Al5C3As (No. 194) was studied in ML-r²SCAN, where its r2SCAN electronic dielectric constant equals 8.
Within ML-HSE, SnSiO3 (No. 148) is found to have an electronic dielectric constant of 3.9.
Within ML-HSE, SrSn2O4 (P21/m) is found to have an electronic dielectric constant of 4.1.
Within ML-HSE, Ga2Sn2O5 (No. 60) is found to have an electronic dielectric constant of 4.6.
Within ML-HSE, BaMg5Sb4 (No. 65) is found to have an electronic dielectric constant of 10.
Within ML-r²SCAN, Al3Zn2ReB2O13 (C2/m) is found to have a r2SCAN electronic dielectric constant of 4.0.
Within ML-r²SCAN, CuGa3O6 (No. 11) is found to have a r2SCAN electronic dielectric constant of 5.8.
LaZrAsO6 (No. 149) was studied in ML-PBE0, where its electronic dielectric constant equals 3.7.